| formula | symmetry | case | functional | remark | result |
|---|---|---|---|---|---|
| Ga–As–Te–Se glass (18 at.% Ga, 29 at.% As, 7 at.% Te and 46 at.% Se) | - | - | ML-DFT (r2SCAN) | a learned potential made the glass | static relative permittivity ε$_r$ 14.1 |
| NiLu$_4$O$_7$ | Pmn2$_1$, #31 | vacant O site, in the growth that favours it most | ML-r2SCAN with HSE06 band edges | further charges may be stable | energy of defect formation with the Fermi level at the gap centre 1.68 eV |